# Estimates from a network trained on simulations (not calculations)

At the ML-DFT (r2SCAN) level, Ca4RhPt3 (Pmm2) shows an ε2 at 1.5 eV excluding the intraband (Drude) term of 20.0. According to ML-DFT (r2SCAN), Zr₂NbMn₉ (R3̄m, No. 166) has an ε2 at 1.5 eV excluding the intraband (Drude) term of 31.9. According to ML-DFT (r2SCAN), SnHfIrPd (F-43m) has an ε2 at 1.5 eV excluding the intraband (Drude) term of 15.6. At the ML-DFT (r2SCAN) level, Ba10Al8VCr (P2/m) shows an ε2 at 1.5 eV excluding the intraband (Drude) term of 19.4. At the ML-DFT (r2SCAN) level, Hf₂Zn₂In (P4/mbm, No. 127) shows an ε2 at 1.5 eV excluding the intraband (Drude) term of 26.4. According to ML-DFT (r2SCAN), TiSiB₂ (Amm2, No. 38) has an ε2 at 1.5 eV excluding the intraband (Drude) term of 22.3. At the ML-DFT (r2SCAN) level, Sr5Mg3Zr4Ag4 (P4/mmm) shows an ε2 at 1.5 eV excluding the intraband (Drude) term of 20.7. According to ML-DFT (r2SCAN), La₂Zr₂AlNi₉Ir₂ (R3, No. 146) has an ε2 at 1.5 eV excluding the intraband (Drude) term of 36.4.